Wherever a method is named below, the value is a machine-learned estimate of what it would give, not a calculation or measurement. Some random noise has been added.

For reference, the ML-HSE06 binding energy (neutral pair relative to its separate neutral parts, positive if bound) for the 1NN complex of Ni at an interstitial site with Hf occupying one Zn site in zinc-blende ZnS is 1.6 eV.
In the ML-r2SCAN+rVV10 description of an overlayer of Cd(0001) on HfO2(001) (tetragonal zirconia structure) with O at a dose of 7.9e14 cm^-2 at the buried interface (remark: this method failed a lab check: a work of adhesion's change between two substrates), the interfacial work of separation (both surfaces relaxed, impurity retained by the one that binds it more strongly) is 0.4 J/m².
Modelling the vanadium interstitial at the interface between amorphous Sn0.6Zn0.4O1.6 and Si(001) (remark: an idealized interface; a learned potential made the glass) with ML-r2SCAN, one finds that the best-site segregation energy is -1.74 eV.
Note that the ML-HSE06 stepwise interstitial binding energy for a single Se2V defect in Ge (Fd-3m) with an interstitial Ru atom attached (remark: all defects neutral) is 2.3 eV.
For a single Al interstitial added to a single As2V defect in silicon, ML-HSE06 gives the trapping energy (energy released when the neutral cluster binds one more neutral interstitial) as 5.4 eV.
For the cluster binding energy (isolated neutral vacancy and dopants minus the neutral cluster) of a vacancy decorated with one Sn and three Sb on adjacent substitutional sites in Ge (Fd-3m), ML-HSE06 yields 5.3 eV.
Applied to a pair of adjacent defects in bixbyite In2O3 comprising the As_In substitutional defect and one Nb atom in place of a host In atom, ML-HSE06 gives the binding energy (neutral pair relative to its separate neutral parts, positive if bound) as 0.7 eV.
Entry for CuZn(110) on MoB2(01-12) (rhombohedral MoB2 structure) with 9.3 F atoms per square nanometre where the two meet (remark: not checked against measurements): ML-r2SCAN work of separation = about 0.35 J/m2.
Evaluating the work of separation for the Au(111)/MnP-type NiGe(011) interface with B at a dose of 9.4e14 cm^-2 (remark: this method has passed no lab check, and failed one on pairs that react) with ML-r2SCAN+rVV10 gives 1.9 J/m².
At the ML-HSE06 level, the pairwise binding energy for substitutional Be on the Sr site adjacent to C substituting for O in tetragonal SrTiO3 (remark: all defects neutral) is 0.6 eV.
